Machine-learning estimates, not calculations

## Pt<sub>2</sub>Si(101) [I4/mmm]/Pd<sub>7</sub>Se<sub>4</sub>(010) [P2<sub>1</sub>2<sub>1</sub>2] junction
estimated r²SCAN+rVV10 results
work of separation per unit area: 2.32 J/m²

## Pmn21 TaIrTe4(001) on Fm-3m LaH2(110)
estimated r²SCAN+rVV10 results
work of separation per unit area: 0.92 J/m²

## Fm-3m NdSb(100) on P6/mmm AlB2(0001)
estimated r²SCAN+rVV10 results
work of separation per unit area: 1.6 J/m²

## Bi<sub>2</sub>Ru<sub>2</sub>O<sub>7</sub>(110) [Fd-3m]/Cs<sub>2</sub>TeCl<sub>6</sub>(110) [Fm-3m] junction
estimated r²SCAN+rVV10 results
remark: this method failed a lab check: work of separation
work of separation per unit area: 0.57 J/m²

## HfW<sub>2</sub>(100) [Fd-3m]/Ta<sub>2</sub>C(0001) [P-3m1] junction
estimated r²SCAN+rVV10 results
work of separation per unit area: 5.14 J/m²

## K<sub>2</sub>PtS<sub>2</sub>(011) [Immm]/LaN(100) [Fm-3m] junction
estimated r²SCAN+rVV10 results
work of separation per unit area: 0.49 J/m²

## Fm-3m Rb2O(100) on P42/mnm NiF2(100)
estimated r²SCAN+rVV10 results
work of separation per unit area: 0.4 J/m²

## Pd<sub>7</sub>Se<sub>2</sub>(001) [P2<sub>1</sub>/c]/KSmS<sub>2</sub>(10-14) [R-3m] junction
estimated r²SCAN+rVV10 results
remark: this method failed a lab check: work of separation
work of separation per unit area: 1.02 J/m²

## ZnO(10-10) [P6<sub>3</sub>mc]/TlF(100) [Pbcm] junction
estimated r²SCAN+rVV10 results
work of separation per unit area: 0.52 J/m²

## Ta<sub>2</sub>Se<sub>3</sub>(10-1) [P2<sub>1</sub>/m]/GaAs(110) [F-43m] junction
estimated r²SCAN+rVV10 results
remark: this method failed a lab check: work of separation
work of separation per unit area: 0.33 J/m²

## Pb(001) on LaScO3(010) (orthorhombic perovskite structure)
estimated r²SCAN+rVV10 results
remark: this method failed a lab check: a work of adhesion's change between two substrates
interface separation energy: 0.97 J/m²

## CaHCl(001) [P4/nmm]/CuInS<sub>2</sub>(101) [I-42d] junction
estimated r²SCAN+rVV10 results
work of separation per unit area: 0.2 J/m²

## Nb<sub>3</sub>Al<sub>2</sub>C(100) [P4<sub>1</sub>32]/LiC(011) [Immm] junction
estimated r²SCAN+rVV10 results
remark: this method failed a lab check: work of separation
work of separation per unit area: 1.69 J/m²

## LaRu<sub>2</sub>(111) [Fd-3m]/PtCoO<sub>2</sub>(0001) [R-3m] junction
estimated r²SCAN+rVV10 results
work of separation per unit area: 4.49 J/m²

## SiO<sub>2</sub>(10-10) [P3<sub>2</sub>21]/NaRhO<sub>2</sub>(0001) [R-3m] junction
estimated r²SCAN+rVV10 results
work of separation per unit area: 1.67 J/m²

## Be(0001)/WB(110) (α-MoB type) interface
estimated r²SCAN+rVV10 results
remark: this method has passed no lab check, and failed one on pairs that react
interface separation energy: 3.22 J/m²